Predictions of a model fitted to DFT for materials that may not exist.

Compound & Space group & Functional & Result \\
\hline
rhombohedral ScSnP₂ & R3̄m & ML-r2SCAN+rVV10 & ρ 4.56 g/cc \\
orthorhombic ordered MgSe₀.₇₅Te₀.₂₅ & Pmn2₁ & ML-r2SCAN+rVV10 and r2SCAN & largest piezoelectric energy harvesting (PEH) figure of merit 2.09 GPa \\